Estimates from a network trained on simulations for possibly hypothetical materials:

With ML-r2SCAN+rVV10, we obtain for Sn0.48Hf0.25In0.2W0.07O1.97 glass (remark: a learned potential made the glass) a density of 7.37 g/cm³.
Calculations on the (001) SiNb2S4 surface (space group No. 14) with ML-r2SCAN+D4 yield an ionization energy of 5.13 eV.
Calculations on the (321) surface of Ac3Se4 (space group I-43d) with ML-DFT-r2SCAN yield a surface energy of 0.61 J/m2.
With ML-DFT-r2SCAN, we obtain for the (10-10) Sr12Sm6Be21In10Ru5 surface (space group No. 193) a work function of 2.86 eV.